Approximate values from a learned model for real and hypothetical materials:

LiAlW2Si3N8 (space group Cm) / ML-r²SCAN / r2SCAN band gap before spin-orbit correction: 1.88 eV